Neural-network predictions for known or invented materials.

| compound | theory | remark | low-frequency dielectric constant |
|---|---|---|---|
| glassy As37Ge28Ga13Se22 | ML-r2SCAN | a learned potential made the glass | 18.5 |